ML-r2SCAN meta-GGA predicts that Ca2Pt2Bi in Pmmn has an energy of the lowest-lying plasmon of 11.3 eV.
ML-r2SCAN meta-GGA predicts that Sc4Ca3Sn3N2 in Cmmm has an energy of the lowest-lying plasmon of 13.1 eV.
ML-r2SCAN meta-GGA predicts that rhombohedral Ba2Ag3Au2 in R32 has an energy of the lowest-lying plasmon of 7.4 eV.
ML-r2SCAN meta-GGA predicts that trigonal HfNb3Ru4 in P3m1 has an energy of the lowest-lying plasmon of 12.1 eV.
ML-r2SCAN meta-GGA gives tetragonal Ca2Mg2Mn2Ge4Pd3Rh3 in P-4m2 an energy of the lowest-lying plasmon of 14.9 eV.
ML-r2SCAN meta-GGA predicts that hexagonal Re4AlSi2Bi in P-6m2 has an energy of the lowest-lying plasmon of 20.9 eV.
ML-r2SCAN meta-GGA predicts that tetragonal Ta2MoRh9 in P4/mmm has an energy of the lowest-lying plasmon of 9.9 eV.
ML-r2SCAN meta-GGA predicts that CaGePdPt in Pmmn has an energy of the lowest-lying plasmon of 13.2 eV.